Properties predicted by machine learning for real and hypothetical materials (not first-principles results).

We ran ML-r2SCAN meta-GGA on ordered Gd2Zr0.8Ti1.2O7 in #227 and found that its mean linear CTE at 300 K is 10.8 10⁻⁶/K.
We ran ML-r2SCAN, quasi-harmonic to first order on Fe9Co3O2 in P-3m1 and found that its average linear CTE at 300 K (r2SCAN) is 10.7 10⁻⁶/K.
We ran ML-r2SCAN, quasi-harmonic to first order on RhFeVMn5 in #51 and found that its average linear CTE at 300 K (r2SCAN) is 12.3 10⁻⁶/K.
We ran ML-r2SCAN, quasi-harmonic to first order on MgRaH4 in #36 and found that its average linear CTE at 300 K (r2SCAN) is 19.3 10⁻⁶/K.
When ScVCrOs in F-43m is calculated with ML-r2SCAN, quasi-harmonic to first order, the average linear CTE at 300 K (r2SCAN) is 9.3 10⁻⁶/K.
When CaZrIn2O6 in #148 is calculated with ML-r2SCAN, quasi-harmonic to first order, the average linear CTE at 300 K (r2SCAN) is 6.4 10⁻⁶/K.
When Cr3V3N in #67 is calculated with ML-r2SCAN, quasi-harmonic to first order, the average linear CTE at 300 K (r2SCAN) is 7.8 10⁻⁶/K.
We ran ML-r2SCAN, quasi-harmonic to first order on WTi4C4 in #87 and found that its average linear CTE at 300 K (r2SCAN) is 5.5 10⁻⁶/K.
We ran ML-r2SCAN, quasi-harmonic to first order on TaCr4NiMo3Pt6 in R3 and found that its average linear CTE at 300 K (r2SCAN) is 8.5 10⁻⁶/K.
When AuTaWN in #164 is calculated with ML-r2SCAN, quasi-harmonic to first order, the average linear CTE at 300 K (r2SCAN) is 7.3 10⁻⁶/K.
When PtPu2 in #62 is calculated with ML-r2SCAN meta-GGA, the mean linear CTE at 300 K is 12.8 10⁻⁶/K.
When Ta3Sn2C2 in R-3m is calculated with ML-r2SCAN, quasi-harmonic to first order, the average linear CTE at 300 K (r2SCAN) is 7.9 10⁻⁶/K.
We ran ML-r2SCAN, quasi-harmonic to first order on NbRhNi2 in Amm2 and found that its average linear CTE at 300 K (r2SCAN) is 8.7 10⁻⁶/K.
We ran ML-r2SCAN+rVV10 on Ca8Y2Sn2Sb5 in P-3m1 and found that its mean linear CTE at 300 K is 13.6 10⁻⁶/K.
We ran ML-r2SCAN+rVV10, quasi-harmonic to first order on CuC8 in #47 and found that its average linear CTE at 300 K (r2SCAN) is 7.3 10⁻⁶/K.
We ran ML-r2SCAN, quasi-harmonic to first order on Sn3NiO4 in #65 and found that its average linear CTE at 300 K (r2SCAN) is 13.8 10⁻⁶/K.